Estimates for ideal, clean interfaces

According to ML-predicted r2SCAN+rVV10, tetragonal FePt (001) deposited on cubic Co2MnAl (111) has an ideal work of separation of 5.42 J/m2. At the ML-predicted r2SCAN+rVV10 level, hexagonal Co (10-10) deposited on hexagonal TaB2 (0001) shows an ideal work of separation of 4.97 J/m2. At the ML-predicted r2SCAN+rVV10 level, tetragonal CdSiAs2 (101) deposited on cubic GaSb (100) shows an ideal work of separation of 0.77 J/m2. According to ML-predicted r2SCAN+rVV10, orthorhombic Rh2S3 (001) deposited on cubic ZnGa2O4 (110) has an ideal work of separation of 1.34 J/m2. According to ML-predicted r2SCAN+rVV10, R-3c Ga2O3(0001) on Pnma BaH2(100) has an ideal work of separation of 1.66 J/m2. According to ML-predicted r2SCAN+rVV10, the Nb (110)/orthorhombic perovskite-structured NaTaO3 (001) interface (remark: this method failed a lab check: a work of adhesion's change between two substrates) has an ideal work of separation of 1.9 J/m2. At the ML-predicted r2SCAN+rVV10 level, P63/mcm Ti5Si3(0001) on P4/mmm PdHg(110) shows an ideal work of separation of 2.99 J/m2. At the ML-predicted r2SCAN+rVV10 level, orthorhombic SrSn (111) deposited on tetragonal NbAs (103) shows an ideal work of separation of 1.27 J/m2. At the ML-predicted r2SCAN+rVV10 level, Ti(0001) on V-ended V3Si(111) (A15 structure) (remark: this method has passed no lab check, and failed one on pairs that react) shows an ideal work of separation of 4.44 J/m2. According to ML-predicted r2SCAN+rVV10, I4/mcm Zr2Ni(101) on P42/n Nb3Si(100) has an ideal work of separation of 3.81 J/m2. At the ML-predicted r2SCAN+rVV10 level, cubic FeS2 (100) deposited on cubic CsPbCl3 (100) shows an ideal work of separation of 0.61 J/m2. According to ML-predicted r2SCAN+rVV10, tetragonal Mo5Ge3 (101) deposited on orthorhombic Ge2ON2 (100) (remark: this method failed a lab check: work of separation) has an ideal work of separation of 3.04 J/m2.